# Predictions of a model fitted to DFT (not simulated directly)

[ML-r²SCAN] Zr36O37 (space group No. 38), (100)-oriented surface: surface energy γ = 1.7 J m⁻²
[ML-r2SCANh] ZnGa2O4 (space group No. 1) (remark: without LO-TO splitting): highest Γ-point phonon frequency = 739 cm^-1
[ML-r²SCAN] InAs3O6 (space group No. 193), temperature: 300: isotopically pure average lattice thermal conductivity at 300 K (r2SCAN, BTE) = 4 W/m·K
[ML-r²SCAN] NiScMgCo (space group No. 99): bulk modulus B_0 = 91 GPa